These calculated values have been blurred a little, so none is exact

Formula  Space group  System  Theory  Remark  Result
HfSiO₄  No. 141  aluminum–phosphorus defect pair (Al_Si–P_Si)  approximate hybrid DFT (HSE06)  Al_Si–P_Si(-2) has rearranged away from the named sites  (0/2-) transition level above the valence band 5.8 eV
cuprite Cu₂O  -  nitrogen–vacancy defect pair (N_O–V_O)  approximate hybrid DFT (HSE06)  at or just beyond a band edge in HSE06  (+/0) donor level above the valence band -0.41 eV